Surrogate-model predictions

| formula | functional | remark | ideal work of separation [J/m²] |
|---|---|---|---|
| I-4 ZnAl2Se4(100) on P21/m HfSe3(001) | surrogate r2SCAN+rVV10 | - | 0.17 |
| cubic CaS(100) with a cubic HfN(100) overlayer | surrogate r2SCAN+rVV10 | this method failed a lab check: work of separation | 0.71 |